Surrogate-model predictions for materials that may not exist:

RbH(110)/Si$_2$N$_2$O(110) interface, lattice match 2 by ML-r2SCAN+rVV10 with HSE06 band edges => hole barrier from RbH into Si$_2$N$_2$O 1.46 eV
Cu$_2$ZnGeTe$_4$(001)/Li$_2$PdO$_2$(001) interface by ML-r2SCAN+rVV10 with HSE06 band edges => hole barrier from Cu$_2$ZnGeTe$_4$ into Li$_2$PdO$_2$ 1.32 eV
MgBr$_2$(0001)/Ge(100) interface by ML-r2SCAN+rVV10 with HSE06 band edges => hole barrier from MgBr$_2$ into Ge -3.59 eV
c-BN(110)/hexagonal CdSe(10$\bar{1}$0) interface by ML-r2SCAN+rVV10 with HSE06 band edges => hole barrier from BN into CdSe -1.63 eV
BiO$_2$(100)/Fe$_2$O$_3$(0001) interface by ML-r2SCAN+rVV10 with HSE06 band edges => hole barrier from BiO$_2$ into Fe$_2$O$_3$ -0.64 eV
HfO$_2$(001) (Pbca)/CaMg$_2$As$_2$(0001) interface by ML-r2SCAN+rVV10 with HSE06 band edges => hole barrier from HfO$_2$ into CaMg$_2$As$_2$ -4.36 eV
Ca$_2$Ge(001)/TiO$_2$(100) (P4$_2$/mnm) interface by ML-r2SCAN+rVV10 with HSE06 band edges => hole barrier from Ca$_2$Ge into TiO$_2$ 3.09 eV
Cd$_2$GeAs$_4$(100)/cubic CdS(111)A interface by ML-r2SCAN+rVV10 with HSE06 band edges => hole barrier from Cd$_2$GeAs$_4$ into CdS 1.43 eV
F-43m ZnS(110) on P63/mmc WSe2(0001) by ML-r2SCAN+rVV10 with HSE06 band edges => hole barrier from ZnS into WSe$_2$ -1.64 eV
P4/nmm LaCuOS(001) on P2/c ZnWO4(010) by ML-r2SCAN+rVV10 with HSE06 band edges => hole barrier from LaCuOS into ZnWO$_4$ 3.19 eV
MgGeAs$_2$(100)/LaCuO$_2$(01$\bar{1}$2) interface by ML-r2SCAN+rVV10 with HSE06 band edges => hole barrier from MgGeAs$_2$ into LaCuO$_2$ 1.76 eV
GeS(001)/RbLaO$_2$(10$\bar{1}$4) interface by ML-r2SCAN+rVV10 with HSE06 band edges => hole barrier from GeS into RbLaO$_2$ 1.41 eV